Machine-learning estimates, not calculations

[ML-estimated HSE] ordered Hf₀.₅Zr₀.₅O₂ (#7), titanium-calcium pair (Ti_Zr–Ca_Hf), ordered arrangement of the alloy atoms: binding energy (positive if they attract) (Fermi level at mid-gap) = 0.23 eV
[ML-predicted HSE] β-Si₃N₄, oxygen-silver pair (Oᵢ–Ag_Si): binding energy (positive if they attract) (between neutral defects) = 1.03 eV
[ML-HSE] tetragonal rutile SnO₂, zirconium-arsenic pair (Zr_Sn–As_Sn): binding energy (positive if they attract) (Fermi level at mid-gap) = 0.18 eV
[ML-predicted HSE] c-BN, chromium-titanium pair (Crᵢ–Ti_B): binding energy (positive if they attract) (Ti_B(+1) + Cr_i(+1) → Ti_B–Cr_i(+2)) = 0 eV
[ML-predicted HSE] monoclinic HfO₂, molybdenum-carbon pair (Mo_Hf–C_O): binding energy (positive if they attract) (C_O(+4) + Mo_Hf(+2) → C_O–Mo_Hf(+6)) = -1.07 eV
[ML-HSE] α-Ge, nitrogen-hydrogen pair (Nᵢ–Hᵢ): binding energy (positive if they attract) (Fermi level at the conduction band's bottom) = 1.64 eV
[ML-estimated HSE] c-Si, sodium-carbon pair (Naᵢ–Cᵢ): binding energy (positive if they attract) (Fermi level at the valence band's top) = 0.31 eV
[estimated HSE] wurtzite ZnO, copper-aluminum pair (Cuᵢ–Al_Zn): binding energy (positive if they attract) (Fermi level at the valence band's top) = -1.14 eV
[ML-HSE] α-quartz SiO₂, iodine-arsenic pair (I_O–As_Si): binding energy (positive if they attract) (Fermi level at mid-gap) = 1.6 eV
[ML-HSE] 4H-SiC (#186), fluorine-boron pair (Fᵢ–B_C): binding energy (positive if they attract) (B_C(-1) + F_i(-1) → B_C–F_i(-2)) = -0.35 eV
[ML-HSE] monoclinic ZrO2 (P21/c), Mo on Zr's site next to Te on O's site: binding energy (positive if they attract) (Mo_Zr(-1) + Te_O(0) → Mo_Zr–Te_O(-1)) = 0.83 eV
[ML-HSE] bixbyite In₂O₃, titanium-boron pair (Ti_In–B_In): binding energy (positive if they attract) (between neutral defects) = 0.15 eV
[estimated HSE] zircon-type HfSiO₄, titanium-tin pair (Ti_Hf–Sn_Si): binding energy (positive if they attract) (Sn_Si(0) + Ti_Hf(-1) → Sn_Si–Ti_Hf(-1)) = 0.27 eV
[ML-predicted HSE] ZnGaInO₄ (#10), lithium-tungsten pair (Liᵢ–W_In), ordered arrangement of the alloy atoms: binding energy (positive if they attract) (between neutral defects) = -0.28 eV
[surrogate HSE] wurtzite AlN (P63mc), Cl on N's site next to Y on Al's site: binding energy (positive if they attract) (between neutral defects) = 0.4 eV
[ML-estimated HSE] monoclinic Ga₂O₃, pair made of interstitial vanadium and interstitial lithium: binding energy (positive if they attract) (Fermi level at the host's own trapped hole's level) = -0.84 eV